Properties predicted by machine learning for possibly hypothetical materials (not calculations):

Calculations on Pb on S's site in Ho2PbS5 (Pbam) (in the growth that favours it most) with ML-r2SCAN with HSE06 band edges (remark: further charges may be stable) yield an energy of defect formation with the Fermi level at the gap centre of 1.8 eV.

Calculations on V on W's site in BiCuW2O8 (P-1) (in the growth that favours it most) with ML-r2SCAN with HSE06 band edges (remark: further charges may be stable) yield an energy of defect formation with the Fermi level at the gap centre of -0.1 eV.